Properties predicted by machine learning for known or invented materials (not calculations).

At the ML-r²SCAN+rVV10 with HSE06 band edges level, the La3TaO7(110)/Mg4Ta2O9(0001) heterointerface shows a valence offset (film less substrate) of 1.09 eV.
According to ML-r²SCAN with HSE06 band edges, Mg substituting for Cu in rhombohedral CuGeAsS (R3m, #160) (remark: further charges may be stable) has a transition level above valence band (+1/0) of 0.39 eV.
According to ML-r²SCAN+rVV10, Bi4ZnS7 (P-3m1) has a mean lattice thermal conductivity with one isotope of each element at 300 K by the Boltzmann equation in r2SCAN of 1.49 W/(m K).
According to ML-r²SCAN with HSE06's shift, amorphous Te0.71Si0.19As0.1 (remark: a learned potential made the glass; this method failed a lab check) has a predicted Tauc gap of 0.83 eV.
At the ML-r²SCAN+rVV10 level, amorphous Se0.53P0.33Ge0.14 (remark: a learned potential made the glass) shows a formation energy of -0.05 eV/atom.
At the ML-r²SCAN level, trigonal cesium sodium cobalt hydride (Cs2NaCoH6) (P-3m1, #164) shows a hole mass of 48 m_e.
At the ML-r²SCAN level, monoclinic Y6SiAs2Se3 (C2/m, #12) shows an energy of formation of -1.85 eV per atom.
According to an ML model of a learned potential, amorphous Si80La13Au7 oxynitride with 29% N has a density of 3.37 g/cm³.
According to ML-r²SCAN+rVV10, orthorhombic barium nickel nitride (Ba2NiN) (Pnma, #62) has a plasma frequency of 1.87 eV.
At the ML-r²SCAN+rVV10 with HSE06 band edges level, P6/mmm NdGa2(0001) on I4mm BaSrTi2O6(110) [perovskite (100)] (remark: this method failed a lab check; 4f levels left out) shows an electron barrier of -0.02 eV.
At the ML-HSE level, CaYAuTe3 (P21/m) shows a predicted band gap of 0.64 eV.
At the ML-r²SCAN+rVV10 level, amorphous C70H14Pt11O5 at 2.420 g/cm³ (remark: a learned potential made the glass) shows a Young's modulus of 255 GPa.